Neural-network predictions for real and hypothetical materials (not simulated directly)

* VSi2 in contact with GaN (0001): ML-r2SCAN meta-GGA interface energy 1.9 J/m^2
* Cu3Se2 in contact with Si (100), with Sc segregation: ML-r2SCAN meta-GGA interface energy 0.0 J/m^2
* Co2VAl (Fm-3m): ML-r2SCAN meta-GGA (remark: without LO-TO splitting) highest-frequency Γ mode without LO–TO splitting 341 cm⁻¹
* (102) ZnCoSe2 surface (P4_2/mmc): ML-r2SCAN meta-GGA specific surface energy 0.5 J/m^2
* ordered In3Sn1.5Ge1.5Sb (R3m): ML-r2SCAN+rVV10 plasma frequency ωp 1.5 eV
* Na (110)/B-ended AlB2 (10−14): ML-r2SCAN+rVV10 (remark: this method failed a lab check) interfacial cleavage energy 1.4 J/m^2
* KAgS (I4/mmm), Ag-on-K antisite defect (Ag_{K}): ML-r2SCAN with HSE06 band edges (remark: further charges may be stable) (+1/0) thermodynamic transition level above the valence band edge 0.3 eV
* Pt4CuSb3 (R-3m): ML-GGA-PBEsol shear modulus of elasticity 30 GPa
* a-Si28Te12Se60: ML-HSE06 hybrid DFT (remark: a learned potential made the glass) estimated energy gap excluding band tails 2.5 eV
* amorphous Ga51W21Ti16Si12 oxide: ML-r2SCAN+rVV10 (remark: a learned potential made the glass) density 4.7 g/cc
* LaAlxGa1−xO3 (x = 0.75)/SrZrxHf1−xO3 (x = 0.25) heterojunction, (001) orientation, at the in-plane lattice constant of SrZr0.25Hf0.75O3: an ML model of a dielectric-dependent hybrid+SOC (remark: this method failed a lab check) conduction band offset Ec(second layer) − Ec(first layer) 0.4 eV
* bcc Cr (100)/hexagonal CuScO2 (11-20) contact: ML-r2SCAN+rVV10 with HSE06 band edges (remark: this method failed a lab check) n-SBH 1.5 eV
* Ba3MnS5 (I4/mcm), temperature: 300 K: ML-r2SCAN+rVV10 lattice contribution to thermal conductivity in the isotopically pure limit 0.8 W/mK
* ML h-BN contacted by 1T-TaS2: ML-r2SCAN+rVV10 with HSE06 band edges (remark: this method failed a lab check) n-SBH 3.9 eV
* YPO4 (P2_1/c): ML-r2SCAN, quasi-harmonic to first order r²SCAN orientation-averaged coefficient of linear thermal expansion at room temperature 7 ppm/°C
* MgPd6Te (P4/mmm): ML-HSE06 hybrid DFT estimated energy band gap 0.0 eV
* a-As40Te40Se20 (at.%): ML-HSE06 hybrid DFT (remark: a learned potential made the glass) estimated energy gap excluding band tails 1.5 eV
* a-ZrO2/Ti3Ba interface: ML-r2SCAN meta-GGA (remark: a learned potential made the glass) ideal work of separation with unrelaxed surfaces 2.9 J/m^2
* La2OS (R-3m), neutral S vacancy, S-rich: ML-r2SCAN meta-GGA ΔEf 5.4 eV
* Hf8Cr9Te30 (P4/mbm): ML-r2SCAN meta-GGA electrical resistivity at 300 K 156 uOhm cm
* tetragonal Sr2TiO4 (001)/tetragonal ZnSnAs2 (100) heterostructure: ML-r2SCAN+rVV10 with HSE06 band edges valence band offset Ev(film) − Ev(substrate) -2.9 eV
* Fe2PoSeO4 (Pmn21): ML-r2SCAN+U bulk modulus 62 GPa
* La4Si2O7Se3 (I4_1/amd), O-site Bi (Bi_{O}), under the most favorable growth conditions for the defect: ML-r2SCAN with HSE06 band edges (remark: further charges may be stable) defect formation energy E^f for a mid-gap Fermi level 3.1 eV
* YAgTe2 (P-42_1m), Y-site Zr (Zr_{Y}): ML-DD-RSH-CAM (remark: further charges may be stable) (+1/0) thermodynamic transition level above the valence band edge 0.7 eV